Within ML-r2SCAN+rVV10, amorphous 66.3SiO2–30.1SnO2–3.6Al2O3 (mol%) (remark: a learned potential made the glass) is found to have an avg. bond length of 1.778 angstrom.
Within ML-r2SCAN+rVV10, amorphous 86.2ZnO–11.3WO3–2.6Ga2O3 (mol%) (remark: a learned potential made the glass) is found to have an avg. bond length of 1.963 angstrom.